Estimates, from a fitted model

As a reference point, Sm26Ce8Al9 has an ML-estimated fusion temperature of 1168 kelvins. As a reference point, As₂S₇ has an ML-estimated fusion temperature of 456 kelvins. As a reference point, AlW₂ has an ML-estimated fusion temperature of 2405 kelvins. As a reference point, orthorhombic Tb₂TiO₅ has an ML-estimated fusion temperature of 2751 kelvins.